{"formula": "a-SiO2/(Ti,Rb)Ox/a-HfO2 (Ti:Rb = 75:25 in the interlayer)", "xc": "ML-r2SCAN meta-GGA", "remark": "a learned potential made the glass; this method failed a lab check; the HfO2 is largely crystalline", "Vt shift [V]": -0.692}
{"formula": "CsCuGaSe3", "sg": "P4212", "case": "(001) surface", "xc": "ML-r2SCAN meta-GGA", "surface energy per unit area [J/m²]": 0.16}
{"formula": "IrPdRe", "sg": "P4mm", "xc": "ML-r2SCAN meta-GGA", "E_f [eV/atom]": -0.06}
{"formula": "BCd4O7S3Tl3", "sg": "P321", "xc": "ML-HSE06 hybrid DFT", "predicted energy gap [eV]": 1.88}